Output of a DFT surrogate for materials that may not exist.

Rb₂Na₄Sn₃Hg₃Cl₁₈ in No. 15
functional: ML-r²SCAN+U+rVV10
CBM effective mass: 0.99 m_e

Lu₄S₃ in No. 65, (201) facet
functional: an ML model of the study of adsorption in HSE06+D4 (starting from r²SCAN's structures)
E_ads(H) from HSE06+D4: -0.85 eV

Pb-ended PbTiO₃(100) (tetragonal perovskite type) covered by Al(001)
functional: ML-r²SCAN+rVV10 with HSE06 band edges
Schottky barrier Φn: 0.89 eV

crystalline Al3Ta on amorphous ZrO2
functional: ML-DFT-r2SCAN
remark: a learned potential made the glass; this method failed a lab check
metal gate effective work function: 3.67 eV

Ta₁₀Ti₂₄C₃₀N in No. 38
functional: ML-DFT-PBEsol
bulk modulus K: 283 GPa

Cu₂GaGe in No. 60, (001) facet
functional: ML-DFT-r2SCAN
work function: 4.51 eV

interface between Ca and 6H-SiC(0001)
functional: ML-DFT-r2SCAN
areal energy density of the interface: 1.08 J m-2

Sr₂La₆Fe₃Ru₉C₄ in No. 187
functional: ML-DFT-r2SCAN
G-modulus: 38.5 GPa

C₁₄H₁₃ClO₇ in No. 4
functional: ML-r²SCAN+rVV10
CBM effective mass: 10.1 m_e

interface between V₃Pd and GaN(0001)
functional: ML-DFT-r2SCAN
areal energy density of the interface: 0.70 J m-2

a-SiO₂–SrO (73 mol% SiO₂, 27 mol% SrO)
functional: ML-DFT-HSE06
remark: a learned potential made the glass
estimated gap with tail states: 5.39 eV

Ti₂BZn in No. 187
functional: ML-DFT-r2SCAN
formation enthalpy: -0.45 eV atom⁻¹